# Predictions of a model fitted to DFT for materials that may not exist (not calculations)

Calculations on ZrMnCr4InTeO8 (P3m1) with ML-r2SCAN yield a colour CIELAB (L*) of 59.0.
With ML-r2SCAN, we obtain for ZrCu5As (zirconium copper arsenide) (P4/mmm) a colour CIELAB (L*) of 77.0.
With ML-r2SCAN, we obtain for intermetallic ScPd6Cu (P4/mmm) a colour CIELAB (L*) of 79.4.
With ML-r2SCAN, we obtain for intermetallic Y3Ga4Al7 (C2/m) a colour CIELAB (L*) of 83.5.
With ML-r2SCAN, we obtain for intermetallic Sr2RuPtAg6 (R-3m) a colour CIELAB (L*) of 79.4.
Calculations on Cu2Ge (copper germanide) (P-1) with ML-r2SCAN yield a colour CIELAB (L*) of 84.4.
With ML-r2SCAN, we obtain for intermetallic Sc4CoRh2Zn (R-3m) a colour CIELAB (L*) of 71.6.
Calculations on Au4InGeSn2 (Fmmm) with ML-r2SCAN yield a colour CIELAB (L*) of 92.5.